# Approximate values from a learned model for materials that may not exist

ML-r²SCAN run on CoIn2 in Cmmm finished: root-mean-square Fermi velocity = 3.8 ×10⁵ m/s
ML-r²SCAN+rVV10 and r²SCAN run on CuZn2AlS4 in I-42m finished: maximum longitudinal piezoelectric strain coefficient = 2 pC/N